Neural-network predictions for possibly hypothetical materials (not first-principles results).

Y₂O₃–Al₂O₃–GeO₂ glass (38.2 mol% Y₂O₃, 24.4 mol% Al₂O₃, 37.4 mol% GeO₂) | an ML model of a learned potential | density 4.29 g/cm³
amorphous As81Mg19 oxide | an ML model of a learned potential | density 3.48 g/cm³
Se₃₃As₃₁Te₂₀Ge₁₆ glass | an ML model of a learned potential | density 4.57 g/cm³
Se₄₃Ga₃₃Si₁₃Sb₁₁ glass | an ML model of a learned potential | density 4.52 g/cm³
amorphous As86La14 oxynitride with 9% N | an ML model of a learned potential | density 4.18 g/cm³
Al₂O₃–Ta₂O₅ glass (74 mol% Al₂O₃, 26 mol% Ta₂O₅) | an ML model of a learned potential | density 4.61 g/cm³
Te₅₇Sb₂₉Ge₁₄ glass | an ML model of a learned potential | density 5.88 g/cm³
amorphous Ga28S10Te62 | an ML model of a learned potential | density 5.12 g/cm³
Si₀.₈₅La₀.₀₉Sr₀.₀₆O₁.₃₈N₀.₃₄ glass | an ML model of a learned potential | density 2.97 g/cm³
SiO₂-Y₂O₃-SrO-Al₂O₃ glass (molar ratio 84.3:5.4:7.6:2.7) | an ML model of a learned potential | density 2.66 g/cm³
Mg₀.₅Te₀.₅O₀.₇₇N₀.₄₉ glass | an ML model of a learned potential | density 4.25 g/cm³
Al₀.₆₄Ga₀.₂₈Sc₀.₀₅Ti₀.₀₃O₀.₉₂N₀.₄ glass | an ML model of a learned potential | density 3.47 g/cm³